Throughout this document, values are a machine-learned model's estimates of what the named functional would produce, not calculations or measurements. Some random noise has been added.

Estimated HSE06 puts the E_bind (> 0 is attractive) for neutral defects for the Bi_Ge-Br_Ge associate in zinc-blende Si0.5Ge0.5 (modeled as an ordered alloy) at 0.9 eV.
Estimated total neutral-cluster binding energy for a complex of one vacancy and two P and two Zn on adjoining lattice sites in diamond cubic elemental silicon (estimated HSE06): about 7.1 eV.
The estimated HSE06 value of the pairing energy for neutral defects (positive means attraction) for Pt on Si's site next to interstitial Au in zinc-blende SiGe (F-43m, an ordered alloy) is about 1.5 eV.
Based on estimated HSE06, the Eb (neutral pair from neutral constituents, > 0 is attractive) for the C–Nb complex (C_Ge–Nb_Si) in zincblende Si0.5Ge0.5 (F-43m, an ordered alloy) is estimated at 1.1 eV.
Note on S on Ge's site next to interstitial Ni in diamond-cubic Ge (Fd-3m): pair binding energy (neutral defects, positive if bound) with estimated HSE06 is about 1.1 eV.
Estimated HSE06 predicts the interstitial binding energy (relative to the existing neutral cluster and a distant neutral interstitial, positive if bound) for the defect in α-germanium made by adding S at an interstitial site to a cluster of three Sb substituted next to a vacancy to be about 1.8 eV.
Applied to interstitial Au next to interstitial Zr in diamond-cubic Ge (Fd-3m), estimated HSE06 gives the pairing energy for neutral defects (positive means attraction) as 1.35 eV.
